According to ML-r²SCAN+rVV10, non-crystalline 72SnO₂·28MgO (remark: a learned potential made the glass) has a Young's modulus E of 130 GPa.

According to ML-r²SCAN+rVV10, non-crystalline (HfO₂)₀.₈₂(GeO₂)₀.₁₈ (remark: a learned potential made the glass) has a Young's modulus E of 135 GPa.

At the ML-r²SCAN+rVV10 level, non-crystalline 72.1TiO₂·26.4HfO₂·1.5La₂O₃ (remark: a learned potential made the glass) shows a Young's modulus E of 128 GPa.

At the ML-r²SCAN+rVV10 level, amorphous Sn31In30Ba25Zn14 oxide (remark: a learned potential made the glass) shows a Young's modulus E of 79 GPa.

At the ML-DFT-r2SCAN level, a-Ni₆₅Cu₂₆P₉ (remark: a learned potential made the glass; the modulus is about 15% above a fully relaxed glass's) shows a Young's modulus E of 108 GPa.

At the ML-r²SCAN+rVV10 level, amorphous In43Sn21Si18Zn18 oxide (remark: a learned potential made the glass) shows a Young's modulus E of 102 GPa.

At the ML-r²SCAN+rVV10 level, non-crystalline Si₀.₆₃Al₀.₂₈B₀.₀₉O₁.₁₂₅N₀.₄₆ (remark: a learned potential made the glass) shows a Young's modulus E of 124 GPa.

At the ML-r²SCAN+rVV10 level, non-crystalline 90.5La₂O₃·9.5SrO (remark: a learned potential made the glass) shows a Young's modulus E of 73 GPa.

At the ML-r²SCAN+rVV10 level, non-crystalline As₁₂Sb₁₆Te₁₈Se₅₄ (remark: a learned potential made the glass) shows a Young's modulus E of 17.7 GPa.

According to ML-r²SCAN+rVV10, non-crystalline 53.3Ta₂O₅·10.7Al₂O₃·23HfO₂·13.1TiO₂ (remark: a learned potential made the glass) has a Young's modulus E of 102 GPa.

At the ML-r²SCAN+rVV10 level, amorphous Sn70In24Si6 oxide (remark: a learned potential made the glass) shows a Young's modulus E of 120 GPa.

According to ML-r²SCAN+rVV10, non-crystalline 84P₂O₅·16Bi₂O₃ (remark: a learned potential made the glass) has a Young's modulus E of 52.4 GPa.

At the ML-r²SCAN+rVV10 level, non-crystalline Zr₂₅Si₁₂N₃₈H₂₅ (density 2.367 g/cm³) (remark: a learned potential made the glass) shows a Young's modulus E of 149 GPa.

According to ML-r²SCAN+rVV10, non-crystalline Ge₀.₈₂B₀.₁₈O₁.₆₁₁N₀.₁₉₉ (remark: a learned potential made the glass) has a Young's modulus E of 50.1 GPa.

At the ML-r²SCAN+rVV10 level, amorphous Ti48Zr21La18Si13 oxide (remark: a learned potential made the glass) shows a Young's modulus E of 107 GPa.

At the ML-r²SCAN+rVV10 level, non-crystalline Zr₁₀Si₆₈H₂₂ (density 2.304 g/cm³) (remark: a learned potential made the glass) shows a Young's modulus E of 104 GPa.